Machine-learning estimates, not calculations

* zircon-type HfO4Si, strontium hopping between interstitial positions, +2 charge state: ML-predicted r2SCAN migration barrier 0.65 eV
* ordered crystalline GaInO4Zn, titanium hopping between interstitial positions, +2 charge state: ML-estimated HSE06 migration barrier 1.13 eV
* corundum Al2O3, hafnium hopping between interstitial positions, neutral: ML-estimated r2SCAN migration barrier 2.23 eV
* rocksalt NTi, diffusion of nitrogen-site gallium via nitrogen vacancies: surrogate r2SCAN migration barrier 3.57 eV
* zincblende CdTe, diffusion of cadmium-site boron via cadmium vacancies, -3 charge state: ML-predicted r2SCAN migration barrier 1.77 eV
* 3C-CSi, cadmium hopping between interstitial positions, neutral: surrogate r2SCAN migration barrier 1.57 eV
* Ga2O3 (C2/m), Ta migration by the vacancy mechanism, β-phase, on Ga's site, paired with a vacancy of Ga, charge -1: ML-HSE06 migration barrier 2.78 eV
* diamond-cubic Ge, diffusion of germanium-site rhenium via germanium vacancies, +2 charge state: ML-estimated r2SCAN migration barrier 1.71 eV